# Predictions of a model fitted to DFT for real and hypothetical materials (not calculations)

formula, functional, remark, electron barrier [eV]
Mo(100) contact to 1L Bi₂Te₃, ML-r2SCAN+rVV10 with HSE06 band edges, this method failed a lab check, -0.63
Pd(111) contact to 1L arsenene, ML-r2SCAN+rVV10 with HSE06 band edges, this method failed a lab check, 0.99
HfSiS contact to 1L MoSSe (S side down), ML-r2SCAN+rVV10 with HSE06 band edges, this method failed a lab check, 0.48
NiSi₂(111) contact to 1L PdS₂, ML-r2SCAN+rVV10 with HSE06 band edges, this method failed a lab check, 0.69
Pd(110) contact to 1L MoSi₂N₄, ML-r2SCAN+rVV10 with HSE06 band edges, this method failed a lab check, 0.45
monolayer phosphorene on Os(0001), ML-r2SCAN+rVV10 with HSE06 band edges, this method failed a lab check, 0.45
Rh(111) contact to 1L α-In₂Se₃ (tetrahedral In down), ML-r2SCAN+rVV10 with HSE06 band edges, this method failed a lab check, 0.47
Zn(0001) contact to 1L ZrNCl, ML-r2SCAN+rVV10 with HSE06 band edges, this method failed a lab check, 0.20